Surrogate-model predictions:

With ML-r2SCAN+rVV10, we obtain for Hf-Ba-Al-O glass (cation ratio Hf:Ba:Al = 91:5:4) (remark: a learned potential made the glass) an E of 141 GPa. With ML-r2SCAN+rVV10, we obtain for Si$_{19.5}$Zr$_{13.7}$Y$_{5.9}$O$_{32.3}$N$_{28.6}$ glass (remark: a learned potential made the glass) an E of 137 GPa. Calculations on the Co host with Bi solute at T = 800 K with ML-DFT (r2SCAN) yield a free energy change per solute atom on segregation from the bulk to grain boundaries of -1.05 eV. With ML-DD-RSH-CAM with spin-orbit coupling, we obtain for Na10O3Br4 in I4/mmm an estimated band-gap energy of 5.37 eV. With ML-DFT (r2SCAN), we obtain for YGa2 on GaAs(001) an interface energy E$_{int}$ of 0.20 J/m2. With ML-DFT (r2SCAN), we obtain for a perovskite Ti$_3$AlC(100) slab a DFT-r2SCAN OH adsorption energy of -2.23 eV. With ML-DFT (r2SCAN), we obtain for a monoclinic As$_3$AuO$_6$(110) slab in P2/m (from the bulk band edges) a VBM depth below vacuum of 6.00 eV. With ML-r2SCAN with HSE06's shift, we obtain for Mg-Zr-Ba-O glass (cation ratio Mg:Zr:Ba = 88:8:4) (remark: a learned potential made the glass; this method failed a lab check) an estimated E$_{Tauc}$ of 4.65 eV.